Within ML-r²SCAN, Cr2CsGaO8 (C2/m, no. 12) (remark: without LO-TO splitting) is found to have a highest-frequency Γ mode without LO–TO splitting of 1033 cm⁻¹.

Ba4Li2Sb2O3 (P1) was studied in ML-r²SCANh (remark: without LO-TO splitting), where its highest-frequency Γ mode without LO–TO splitting equals 494 cm⁻¹.

BaSr7Zn2 (I4/mmm) was studied in ML-r²SCAN (remark: without LO-TO splitting), where its highest-frequency Γ mode without LO–TO splitting equals 138 cm⁻¹.

Within ML-r²SCAN+U, CaMn2NiO13V4 (P2_1, no. 4) (remark: without LO-TO splitting) is found to have a highest-frequency Γ mode without LO–TO splitting of 841 cm⁻¹.

B2CrF8 (C2/c, no. 15) was studied in ML-r²SCAN+U (remark: without LO-TO splitting), where its highest-frequency Γ mode without LO–TO splitting equals 1235 cm⁻¹.

Within ML-r²SCAN, Mo7NaO27Sr3Te (P-1, no. 2) (remark: without LO-TO splitting) is found to have a highest-frequency Γ mode without LO–TO splitting of 964 cm⁻¹.

Within ML-r²SCAN, Ca2B8Se7S7 (P-1) (remark: without LO-TO splitting) is found to have a highest-frequency Γ mode without LO–TO splitting of 942 cm⁻¹.

Cu3O4Sr (Cmmm, no. 65) was studied in ML-PBEsol+U (remark: without LO-TO splitting), where its highest-frequency Γ mode without LO–TO splitting equals 611 cm⁻¹.

Within ML-r²SCAN, Cs2K2O5Te (P4_2/mnm, no. 136) (remark: without LO-TO splitting) is found to have a highest-frequency Γ mode without LO–TO splitting of 707 cm⁻¹.

Within ML-r²SCANh, PbSb2O6 (lead metaantimonate) (C2/m, no. 12) (remark: without LO-TO splitting) is found to have a highest-frequency Γ mode without LO–TO splitting of 704 cm⁻¹.

Within ML-r²SCAN0, Al2BaF8 (C2/m, no. 12) (remark: without LO-TO splitting) is found to have a highest-frequency Γ mode without LO–TO splitting of 700 cm⁻¹.

Within ML-r²SCAN, Sr2HfCO6 (P-1) (remark: without LO-TO splitting) is found to have a highest-frequency Γ mode without LO–TO splitting of 1307 cm⁻¹.

Ba5O21Y8Zn4 (I4/m, no. 87) was studied in ML-r²SCAN+rVV10 (remark: without LO-TO splitting), where its highest-frequency Γ mode without LO–TO splitting equals 612 cm⁻¹.

Ga2InO7Ta (P-1, no. 2) was studied in ML-r²SCAN (remark: without LO-TO splitting), where its highest-frequency Γ mode without LO–TO splitting equals 852 cm⁻¹.

Hf2Se6Ti (C2/m, no. 12) was studied in ML-r²SCAN+rVV10 (remark: without LO-TO splitting), where its highest-frequency Γ mode without LO–TO splitting equals 259 cm⁻¹.

Na2TlRh4O10 (R-3) was studied in ML-r²SCAN (remark: without LO-TO splitting), where its highest-frequency Γ mode without LO–TO splitting equals 601 cm⁻¹.